# Properties predicted by machine learning

When Be4CrCo8Ir3Pt2 (Pmm2) is calculated with ML-r2SCAN, the interband imaginary permittivity ε″ at 1.5 eV is 37.3. We ran ML-r2SCAN on HfTa2Sb (Cmcm) and found that its interband imaginary permittivity ε″ at 1.5 eV is 25.2. When MgZr3Nb (P-1) is calculated with ML-r2SCAN, the interband imaginary permittivity ε″ at 1.5 eV is 31.5. We ran ML-r2SCAN on KThCr3Pt13 (Pmn2_1) and found that its interband imaginary permittivity ε″ at 1.5 eV is 32.6. When HfRuGa (R-3) is calculated with ML-r2SCAN, the interband imaginary permittivity ε″ at 1.5 eV is 23.5. We ran ML-r2SCAN on Sr3Au3Ga2 (Cmcm) and found that its interband imaginary permittivity ε″ at 1.5 eV is 19.8. When BaPd3Ge (Cm) is calculated with ML-r2SCAN, the interband imaginary permittivity ε″ at 1.5 eV is 18.0. We ran ML-r2SCAN on Pd2Sn (C2/m) and found that its interband imaginary permittivity ε″ at 1.5 eV is 17.1. When Au2SnBi (Pm) is calculated with ML-r2SCAN, the interband imaginary permittivity ε″ at 1.5 eV is 29.6. We ran ML-r2SCAN on PdRu5Si2 (Immm) and found that its interband imaginary permittivity ε″ at 1.5 eV is 41.6. When V5Cr6Mo (Immm) is calculated with ML-r2SCAN, the interband imaginary permittivity ε″ at 1.5 eV is 16.3. When Li8As3P2 (Amm2) is calculated with ML-r2SCAN+rVV10, the interband imaginary permittivity ε″ at 1.5 eV is 2.71. We ran ML-r2SCAN on ordered Sc4Al1.5Ga1.5Cu2Ag (R3m) and found that its interband imaginary permittivity ε″ at 1.5 eV is 27.2. When TiCo3B (P4/mbm) is calculated with ML-r2SCAN, the interband imaginary permittivity ε″ at 1.5 eV is 29.3. When YMgCuHg (F-43m) is calculated with ML-r2SCAN, the interband imaginary permittivity ε″ at 1.5 eV is 12.2. When Ca2Ir3InGe4 (P-4m2) is calculated with ML-r2SCAN, the interband imaginary permittivity ε″ at 1.5 eV is 19.5.